Formula	Space group	System	Functional	Remark	Result
I41/amd WB(001) on Im-3m Cr(110)	-	-	ML-r²SCAN+rVV10	this method failed a lab check	work of separation (WoS) 5.26 J m⁻²
tetragonal FeSn	P42/nbc, No. 133	neutral vacancy on the Sn sublattice, Sn-rich conditions	ML-DFT-r2SCAN	-	defect formation enthalpy ΔH_f 1.07 eV
BaZr6Zn3Se2O14	P1	-	ML-r²SCANh	without LO-TO splitting	maximum zone-center phonon frequency (no LO-TO splitting) 747 cm^-1
monoclinic FeLaMgO6Sr	P21/m, No. 11	(100) surface plane	ML-r²SCAN+rVV10	-	IP 5.84 eV
tetragonal CuInS4Zn2	I-42m, No. 121	Al-for-In substitution	an ML model of the study of a defect (r²SCAN, against HSE06's band edges, with one trapped carrier's self-interaction removed)	further charges may be stable	defect formation energy E_f (E_F at midgap, most favorable chemical potentials) 0.01 eV
Zn2CS4	P21	-	ML-B3LYP	-	heat of formation -0.44 eV per atom
orthorhombic Co5Y2Zn5	Pmmm, No. 47	(102) surface plane	ML-DFT-r2SCAN	-	surface energy 1.66 J m⁻²
tetragonal Bi2BrO4Tb	P4/mmm, No. 123	Br on the O site	ML-r²SCAN with HSE06 band edges	further charges may be stable; 4f levels left out	(+1/0) charge transition level above the VBM 2.32 eV